A fitted model's guesses for possibly hypothetical materials (not first-principles results):

When tetragonal HfTiN2 (I41/amd, No. 141) is calculated with ML-PBEsol+SOC, the electrical resistivity at 300 K is 20 μΩ-cm. When Mg5Zr6Ta18Zn15 (Cm) is calculated with ML-r2SCAN meta-GGA, the electrical resistivity at 300 K is 114 μΩ-cm. We ran ML-r2SCAN meta-GGA on trigonal YZn2 (P-3m1, No. 164) and found that its electrical resistivity at 300 K is 37 μΩ-cm. We ran ML-r2SCAN meta-GGA on tetragonal CaPt5Zn2 (I4/mmm, No. 139) and found that its electrical resistivity at 300 K is 20 μΩ-cm. When orthorhombic Ce4Mg3Ta10Al2Sn (F222, No. 22) is calculated with ML-r2SCAN meta-GGA, the electrical resistivity at 300 K is 158 μΩ-cm. We ran ML-r2SCAN meta-GGA on hexagonal Sr2PtCuP2 (P-6m2, No. 187) and found that its electrical resistivity at 300 K is 22 μΩ-cm. We ran ML-r2SCAN meta-GGA on rhombohedral Zr3Be2C4 (R-3m, No. 166) and found that its electrical resistivity at 300 K is 17 μΩ-cm. When triclinic Yb4Sb6P15 (P-1, No. 2) is calculated with ML-r2SCAN meta-GGA, the electrical resistivity at 300 K is 135 μΩ-cm.